Approximate values from a learned model for real and hypothetical materials

orthorhombic La$_{3}$RhAl (Cmcm, no. 63) by ML-r²SCAN -> bulk modulus (K) 45 GPa